crystal & space group & system & theory & remark & result \\
\hline
TaN(100)–single-layer WSe2 interface & - & - & ML-r2SCAN+rVV10 & - & energy per unit area to separate the interface into unrelaxed slabs 1.13 J/m2 \\
Lu4HfN5 & #71 & (103) face & ML-DFT (LDA) & - & electron work function 2.41 eV \\
PbHf(AsO4)2 & #60 & neutral vacant oxygen site (Va_O), O-rich & ML-DFT-r2SCAN & - & ΔEf 2.30 eV \\
film of V(111) on La2O2S(0001) & - & - & ML-r2SCAN+rVV10 with HSE06 band edges & this method failed a lab check & n-type barrier height 0.76 eV \\